ML estimates for real and hypothetical materials (not first-principles results):

Calculations on Ti2O3F2 in Cmmm with ML-r2SCAN+U yield a bulk modulus B_0 of 170 GPa.